- glassy tantalum silicon niobium oxide (Ta₀.₆₃Si₀.₂₄Nb₀.₁₃O₂.₃₈): ML-r2SCAN with HSE06's shift (remark: a learned potential made the glass; this method failed a lab check) predicted Tauc band gap 4.61 eV
- glassy Te-As (8 at.% As, balance Te): ML-r2SCAN with HSE06's shift (remark: a learned potential made the glass; this method failed a lab check) predicted Tauc band gap 0.49 eV
- amorphous Zr79Al14Ba7 oxide: ML-r2SCAN with HSE06's shift (remark: a learned potential made the glass; this method failed a lab check) predicted Tauc band gap 5.20 eV
- amorphous Bi80S20 oxide: ML-r2SCAN with HSE06's shift (remark: a learned potential made the glass; this method failed a lab check) predicted Tauc band gap 3.53 eV
- glassy niobium tellurium aluminum oxide (Nb₀.₄₉Te₀.₄₄Al₀.₀₇O₂.₂₁): ML-r2SCAN with HSE06's shift (remark: a learned potential made the glass; this method failed a lab check) predicted Tauc band gap 3.75 eV
- glassy Te-As-S-Ge (31 at.% As, 17 at.% S and 10 at.% Ge, balance Te): ML-r2SCAN with HSE06's shift (remark: a learned potential made the glass; this method failed a lab check) predicted Tauc band gap 0.85 eV
- glassy S-Se-Ge-As (28 at.% Se, 16 at.% Ge and 16 at.% As, balance S): ML-r2SCAN with HSE06's shift (remark: a learned potential made the glass; this method failed a lab check) predicted Tauc band gap 2.08 eV
- glassy yttrium strontium boron germanium oxide (Y₀.₃₅Sr₀.₃₁B₀.₂₁Ge₀.₁₃O₁.₄₁): ML-r2SCAN with HSE06's shift (remark: a learned potential made the glass; this method failed a lab check) predicted Tauc band gap 5.24 eV
- glassy Si-Se-Ge-Sb (37 at.% Se, 15 at.% Ge and 11 at.% Sb, balance Si): ML-r2SCAN with HSE06's shift (remark: a learned potential made the glass; this method failed a lab check) predicted Tauc band gap 1.10 eV
- amorphous Ge24Se44Te32: ML-r2SCAN with HSE06's shift (remark: a learned potential made the glass; this method failed a lab check) predicted Tauc band gap 1.08 eV
- glassy hafnium lead titanium oxide (Hf₀.₆₈Pb₀.₁₇Ti₀.₁₅O₁.₈₃): ML-r2SCAN with HSE06's shift (remark: a learned potential made the glass; this method failed a lab check) predicted Tauc band gap 3.97 eV
- glassy tin aluminum tungsten oxide (Sn₀.₆₈Al₀.₂₅W₀.₀₇O₁.₉₄₅): ML-r2SCAN with HSE06's shift (remark: a learned potential made the glass; this method failed a lab check) predicted Tauc band gap 3.08 eV
- amorphous Si77B8Al9Li6 oxide: ML-r2SCAN with HSE06's shift (remark: a learned potential made the glass; this method failed a lab check) predicted Tauc band gap 7.49 eV
- glassy boron silicon oxide (B₀.₅₆Si₀.₄₄O₁.₇₂): ML-r2SCAN with HSE06's shift (remark: a learned potential made the glass; this method failed a lab check) predicted Tauc band gap 8.21 eV
- glassy aluminum tantalum silicon oxide (Al₀.₅₉Ta₀.₃₁Si₀.₁O₁.₈₆): ML-r2SCAN with HSE06's shift (remark: a learned potential made the glass; this method failed a lab check) predicted Tauc band gap 5.02 eV
- amorphous Sn64Mg15Ga14Fe7 oxide: ML-r2SCAN with HSE06's shift (remark: a learned potential made the glass; this method failed a lab check) predicted Tauc band gap 2.59 eV
- amorphous La58Hf30Si12 oxide: ML-r2SCAN with HSE06's shift (remark: a learned potential made the glass; this method failed a lab check) predicted Tauc band gap 5.49 eV
- glassy lanthanum yttrium barium titanium oxide (La₀.₃₄Y₀.₃₂Ba₀.₂₆Ti₀.₀₈O₁.₄₁): ML-r2SCAN with HSE06's shift (remark: a learned potential made the glass; this method failed a lab check) predicted Tauc band gap 4.62 eV
- glassy Al₄₇.₇O₁₃.₆N₃₈.₇: ML-r2SCAN with HSE06's shift (remark: a learned potential made the glass; this method failed a lab check) predicted Tauc band gap 3.91 eV
- glassy Al₂₆.₈Si₁₇.₁O₁₉.₁N₃₇: ML-r2SCAN with HSE06's shift (remark: a learned potential made the glass; this method failed a lab check) predicted Tauc band gap 4.59 eV
- glassy S-Al-Ge-Se (34 at.% Al, 11 at.% Ge and 4 at.% Se, balance S): ML-r2SCAN with HSE06's shift (remark: a learned potential made the glass; this method failed a lab check) predicted Tauc band gap 2.54 eV
- glassy Se-Si-Ge (32 at.% Si and 6 at.% Ge, balance Se): ML-r2SCAN with HSE06's shift (remark: a learned potential made the glass; this method failed a lab check) predicted Tauc band gap 2.26 eV
- amorphous Au60Ti22Al18 oxide: ML-r2SCAN with HSE06's shift (remark: a learned potential made the glass; this method failed a lab check) predicted Tauc band gap 3.46 eV
- glassy tantalum niobium hafnium yttrium oxide (Ta₀.₅₉Nb₀.₂Hf₀.₁₆Y₀.₀₅O₂.₃₇): ML-r2SCAN with HSE06's shift (remark: a learned potential made the glass; this method failed a lab check) predicted Tauc band gap 4.48 eV
- amorphous B71Si21Li8 oxide: ML-r2SCAN with HSE06's shift (remark: a learned potential made the glass; this method failed a lab check) predicted Tauc band gap 7.86 eV
- amorphous Al59B26Si15 oxynitride with 36% N: ML-r2SCAN with HSE06's shift (remark: a learned potential made the glass; this method failed a lab check) predicted Tauc band gap 5.15 eV
- glassy Ge-Zn-O (cation ratio Ge:Zn = 80:20): ML-r2SCAN with HSE06's shift (remark: a learned potential made the glass; this method failed a lab check) predicted Tauc band gap 4.04 eV
- glassy Ta₃₁.₇B₂O₃₄.₅N₃₁.₈: ML-r2SCAN with HSE06's shift (remark: a learned potential made the glass; this method failed a lab check) predicted Tauc band gap 3.20 eV
- glassy Ga-Te-P (33 at.% Te and 24 at.% P, balance Ga): ML-r2SCAN with HSE06's shift (remark: a learned potential made the glass; this method failed a lab check) predicted Tauc band gap 1.17 eV
- glassy silicon boron zirconium oxide (Si₀.₄B₀.₃₉Zr₀.₂₁O₁.₈₀₅): ML-r2SCAN with HSE06's shift (remark: a learned potential made the glass; this method failed a lab check) predicted Tauc band gap 5.94 eV
- glassy strontium silicon potassium oxide (Sr₀.₇₂Si₀.₁₅K₀.₁₃O₁.₀₈₅): ML-r2SCAN with HSE06's shift (remark: a learned potential made the glass; this method failed a lab check) predicted Tauc band gap 4.09 eV
- amorphous Si59Nb33Sr8 oxide: ML-r2SCAN with HSE06's shift (remark: a learned potential made the glass; this method failed a lab check) predicted Tauc band gap 4.69 eV